Estimates, from a fitted model

# ML-estimated H_V [GPa]; ML-estimated thermal conductivity [W/(m K)]
ZnNi2Se3 | 2.37 4.1
Nb0.04V0.96Si | 13.1 17
Ti0.26Hf0.37Zr0.37Ni0.96Au0.04Sn | 6.7 5.2
Au5 Pb1 | 1.68 39
Rh0.1675Ir0.5025Se2 | 4.75 3.0
C1 Co3 Gd1 | 6.4 9
Ge1 Pb1 Se1 Te1 | 0.97 0.62
Ge3 W5 | 9.1 9